Values estimated by a neural network for known or invented materials (not simulated directly)

We ran an ML model of the study of adsorption in HSE06 (starting from r2SCAN's structures) on the (100) face of cubic AuFe3C (Pm-3m, #221) and found that its adsorption energy of H by HSE06 is -0.55 eV.
When Mo2GaC(0001) (P63/mmc)/SiO2(10-10) (P3221), coincidence cell 3 is calculated with ML-r2SCAN+rVV10 (remark: this method failed a lab check), the work of separation is 3.27 J/m².
When a SiGe (12.5% Ge)/Si0.59375Ge0.28125Sn0.125 heterostructure, coherently strained to (001)-oriented Si0.25Ge0.75 is calculated with ML-HSE06 + SOC (remark: this method failed a lab check), the electron barrier from the first layer into the second is 0.41 eV.
We ran ML-HSE06 on a-SiTeS (atomic ratio Si:Te:S = 19:15:66) (remark: a learned potential made the glass) and found that its estimated gap without tail states is 2.50 eV.
When Cr_Si in monoclinic SiSe2 (P21/c, #14) (optimal growth conditions for forming the defect) is calculated with ML-r2SCAN+rVV10 with HSE06 band edges (remark: further charges may be stable), the formation energy with Fermi level in mid gap is 1.17 eV.
When TaNbPt4 (Cmmm) is calculated with ML-r2SCAN, the shear modulus is 103 GPa.
When the (001) face of orthorhombic NbScO4 (Pnc2, #30) is calculated with an ML model of the study of adsorption in HSE06 (starting from r2SCAN's structures), the adsorption energy of OH by HSE06 is 1.74 eV.
We ran ML-r2SCAN with HSE06's shift on a-MgTeS (atomic ratio Mg:Te:S = 41:29:30) (remark: a learned potential made the glass; this method failed a lab check) and found that its estimated Tauc gap is 2.16 eV.